formula	symmetry	case	functional	defect formation enthalpy ΔH_f [eV]
La5ZnSi3	P63/mcm	neutral point defect V_La, lanthanum-rich environment	ML-DFT-r2SCAN	1.5
SrSc3Te6	C2/m	neutral point defect V_Te, tellurium-rich environment	ML-r2SCAN+rVV10	0.9
Zr3NbN2	Cmcm	neutral Zr vacancy, Zr-rich	ML-DFT-r2SCAN	3.7
Ti10Al6C	P-31m	neutral point defect V_Ti, titanium-rich environment	ML-DFT-r2SCAN	2.2
Y2PtTe2	Pnma	neutral point defect V_Y, yttrium-rich environment	ML-DFT-r2SCAN	3.6
AuGaTe2	I-42d	neutral point defect V_Ga, gallium-rich environment	ML-r2SCAN+rVV10	1.3
Tl2HfO3	Pnma	neutral point defect V_O, oxygen-rich environment	ML-DFT-r2SCAN	4.7
Li2ZnSiS4	P63	neutral point defect V_Si, silicon-rich environment	ML-DFT-r2SCAN	5.1
Ca4In3SbPt12	P-1	neutral point defect V_In, indium-rich environment	ML-DFT-r2SCAN	2.3
HgCd5O6	C2/m	neutral O vacancy, O-rich	ML-DFT-r2SCAN	1.6
Cd3P	I-4	neutral Cd vacancy, Cd-rich	ML-DFT-r2SCAN	0.5
yttrium disilicide	P6/mmm	neutral point defect V_Y, yttrium-rich environment	ML-DFT-r2SCAN	2.8
BaGeTeO6	P-6c2	neutral point defect V_Ge, germanium-rich environment	ML-DFT-r2SCAN	10.4
HgPdSeO6	P-31c	neutral point defect V_O, oxygen-rich environment	ML-DFT-r2SCAN	1.8
SrPt2Ge2	I4/mmm	neutral point defect V_Ge, germanium-rich environment	ML-DFT-r2SCAN	1.2
C14H16O4Se	C2/c	neutral point defect V_H, hydrogen-rich environment	ML-DFT-r2SCAN	1.7